According to ML-r²SCAN, the (100) surface of Tl2NiO4 (Fd-3m) has a surface energy of 0.74 J/m².
According to an ML model of a learned potential, a-Si0.85Ta0.08La0.07O2.005 has a density of 2.84 g/cm³.